Within ML-r2SCAN+rVV10 and r2SCAN, V<sub>2</sub>GeO<sub>6</sub> (C2/m) is found to have an electron polaron binding of 195 meV.
Sc2SnRuO7 (No. 74) (temperature: 300 K) was studied in ML-r2SCAN+U, where its four phonon percent of heat carrying phonons scattering equals 16.7.
Within ML-r2SCAN+rVV10, AgInI<sub>4</sub> (I-4) is found to have a vibrational free energy (1000 K) of -613 meV/atom.
Within ML-r²SCAN, Fe2NiInN (P4/mmm) is found to have an interband ε2 (5 eV) of 10.7.
Within ML-r²SCAN, SrRu<sub>2</sub>Al<sub>2</sub>B (P4/mmm) is found to have an elastic constant (C12) of 67 GPa.
Within ML-r²SCAN, a neutral missing O atom in CaBi<sub>12</sub>O<sub>19</sub> (P6<sub>3</sub>/mmc) (O-rich) is found to have a change of net moment of 0.00 μB.
Within ML-r²SCAN, LaNiRuP<sub>2</sub> (I-4m2) is found to have a states at the Fermi level of 0.667 per eV per atom.
Within ML-r2SCAN+U, Ca<sub>3</sub>TaNbMoO<sub>9</sub> (R-3m) is found to have a log moment slope with log volume of 0.38.
Ag<sub>2</sub>ZnSrF<sub>6</sub> (P2<sub>1</sub>/c) was studied in ML-r2SCAN+U and HSE06, where its birefringence equals 0.014.
Th2BaS5 (P2_1/c) was studied in ML-r2SCAN and r2SCAN+rVV10, where its refractive index equals 2.58.
Within ML-r²SCAN, CaB<sub>4</sub>O<sub>4</sub> (I4/mcm) is found to have a highest phonon frequency of 1468 cm-1.
Within ML-r²SCAN, Ta2W3Ga (Cmmm) is found to have an interband ε2 (1.5 eV) of 32.9.
Within ML-r2SCAN+rVV10 shifted to the HSE06 gap, NaYSSe (R3m) is found to have a refractive index at 589 nm of 2.41.
BaZn2Ga2 (I4/mmm) was studied in ML-r²SCAN, where its reflectance (650 nm) equals 56.7 %.
Within ML-r²SCAN, Ba<sub>3</sub>SrNb<sub>2</sub>Te<sub>9</sub> (P6<sub>3</sub>/m) is found to have an estimated gap slope with log volume of 1.71 eV.
Within ML-r2SCAN+rVV10 shifted to the HSE06 gap, AlSn2BiAs2O8 (P-4) is found to have a direct absorption at 589 nm of 0.0 per μm.